ML-r2SCAN+rVV10 with HSE06 band edges predicts that monolayer SnSe2 on Ta(110) (remark: this method failed a lab check) has a barrier height ΦBn of 0.6 eV.

ML-DFT-r2SCAN predicts that a-Ge0.39In0.35Sn0.26O1.825 (remark: a learned potential made the glass) has a total dielectric constant (electronic + ionic) of 13.

ML-r2SCAN with HSE06 band edges gives interstitial N in CH6MnN10 (P21/c) (in the growth that favours it most) (remark: further charges may be stable) an energy of defect formation with the Fermi level at the gap centre of 2.6 eV.

ML-HSE06 + spin-orbit coupling gives Al0.125Ga0.875As0.5625Sb0.4375/ZnSe0.25Te0.75 on GaAs(001) (remark: this method failed a lab check) a ΔEv (Al0.125Ga0.875As0.5625Sb0.4375 relative to ZnSe0.25Te0.75) of 0.4 eV.

ML-r2SCAN+rVV10 predicts that single-layer PbI2 contacted by Co(0001) has a rigid work of separation of 0.6 J/m2.

ML-r2SCAN+rVV10 with HSE06 band edges gives Pnma BaCl2(001) on C2/c Y2SiO5(10-1) a ΔEv (BaCl2 relative to Y2SiO5) of 0.1 eV.

ML-DFT-PBEsol predicts that U3NbGe5 (P63/mcm) has a resistivity ρ at 300 K of 101 μΩ·cm.

ML-DFT-r2SCAN gives Rb15In3Ga2Rh15 (C2/m) an estimated Eg of 0.0 eV.

ML-DFT-r2SCAN gives Zr3In on BAs(110) a specific interface energy γi of -0.3 J/m2.

ML-r2SCAN+rVV10 gives Cu(110) on top of SrCO3(101) (remark: this method failed a lab check) a work of interfacial separation of 0.7 J/m2.

ML-DFT-r2SCAN gives the Ge–Ni exchange defect in NiLaGe4 (Cmcm, No. 63) (charge: 0) an antisite pair formation energy (nearby sites) of 1.3 eV.

ML-DFT-r2SCAN predicts that W3Ag on amorphous HfO2 (remark: a learned potential made the glass) has an unrelaxed work of adhesion of 1.5 J/m2.

ML-r2SCAN+rVV10 predicts that C4H10ClNO (P-1, No. 2) has an estimated Eg of 5.7 eV.

ML-r2SCAN+U gives TiMnBi2O6 (P21/c, No. 14) (temp. 300 K) a monoisotopic lattice thermal conductivity of 1.7 W/(m K).

ML-DFT-r2SCAN predicts that amorphous Ni67N18Mg8W7 (remark: a learned potential made the glass) has a dens. of 8.5 g/cm3.

ML-DFT-r2SCAN predicts that silver dissolved at low concentration in Hf (P63/mmc, No. 194) has a dissolution energy from the elemental solute of 0.4 eV.

ML-DFT-r2SCAN gives Sn2Cu35Ge3 (P-3m1, No. 164) (remark: without LO-TO splitting) a highest Γ-point phonon frequency of 253 cm⁻¹.

ML-DFT-HSE06 gives the (2-1-12) surface of KNaCuF6 (P312) (from the bulk band edges) an ionisation energy of 9.6 eV.

ML-r2SCAN+U gives SnNi3O5 (C2, No. 5) an electron effective mass m* of 0.3 mₑ.

ML-DFT-r2SCAN gives Li12Na3CsGe4O16(001) surface (I4/m, No. 87) an ionisation energy of 5.0 eV.

ML-DFT-HSE06 predicts that Ho2BaO4 (Fd-3m, No. 227) has a clamped-ion dielectric permittivity ε(∞) of 3.5.

ML-DFT-r2SCAN predicts that a-Si–C–H (35 at.% Si, 19 at.% C and 46 at.% H, 1.954 g/cm3) (remark: a learned potential made the glass) has a total dielectric constant (electronic + ionic) of 7.1.

ML-r2SCAN+rVV10 gives amorphous B44Si32Cu24 oxynitride with 20% N (remark: a learned potential made the glass) a dens. of 2.7 g/cm3.

ML-r2SCAN+rVV10 predicts that ScAlN2(010) [wurtzite (10-10)] on top of TiW(100) [bcc (100)] (remark: this method failed a lab check) has a work of interfacial separation of 2.9 J/m2.

ML-r2SCAN+rVV10 predicts that Tl(10-10) on top of orthorhombic BaTiO3(100) (remark: this method failed a lab check) has a work of interfacial separation of 0.7 J/m2.

ML-r2SCAN+rVV10 gives Zn4CdTeSe4 (I-4m2, No. 119) an incompressibility of 61 GPa.

ML-r2SCAN+rVV10 predicts that a-Sn0.72In0.16Al0.12O1.86 (remark: a learned potential made the glass) has a dens. of 6.4 g/cm3.

ML-DFT-r2SCAN gives LiNaP2O6 (C2/c, No. 15) (temp. 300 K) a monoisotopic lattice thermal conductivity of 2.3 W/(m K).

ML-DFT-HSE06 predicts that the (103) surface of RbLiZnSe2 (I-4m2) (from the bulk band edges) has an ionisation energy of 5.1 eV.

ML-DFT-r2SCAN predicts that RuFeLaSrO6(10-2) surface (Pc, No. 7) has a surface energy of 1.3 J/m2.

ML-DFT-r2SCAN gives the La–Pd exchange defect in Pd3La (R-3m, No. 166) (charge: 0) an antisite pair formation energy (nearby sites) of 2.5 eV.

ML-DFT-r2SCAN gives Cu12Tl3Sc10La6 (Pmmm, No. 47) a shear modulus μ of 29 GPa.